Estimates, from a fitted model

# ML-estimated bulk modulus K [GPa]; ML-estimated thermal conductivity [W/(m K)]; ML-estimated shear modulus [GPa]; ML-estimated volume per atom [Å³]; ML-estimated formation enthalpy per atom [eV/at.]
Hf2NC, 274 61 200 11.98 -1.6
Mo2GaTi3, 160 14.8 59 15.98 -0.31
ZnMg3Si2, 59 5.0 49 20.0 -0.20
thulium bromide (TmBr3), 17.3 1.31 9 33.7 -2.2
Bi2Sr2Zn2O, 48.1 1.10 26 24.8 -1.1
Fe0.15Pt0.85, 263 21.3 80 14.73 -0.13
Zn2FeBr6, 17.7 1.43 9 28.1 -1.0
AuBr4, 12.6 0.76 5.8 30.9 -0.14
BrPt3, 112 12.9 31 17.75 -0.05
Ga17Y2N3, 77 16.6 41 17.27 -0.33
KInTi2O6, 124 2.87 63 12.64 -2.8
CoTbSe3, 74 1.41 37 20.4 -1.2
TlAlTe2 (I4/mcm), 23.1 0.61 15 30.8 -0.52
ZrRbTe5Se, 22.1 1.40 13 33.6 -0.78
Ni2CuO3, 153 9.4 69 9.39 -1.1
magnesium monohydride (MgH) (Fm-3m), 44.4 76 27 12.01 -0.12